A fitted model's guesses for possibly hypothetical materials:

ML-G0W0 with spin-orbit coupling run on Cs4Ac4HfPaS12 (P1) finished: estimated bandgap = 1.83 eV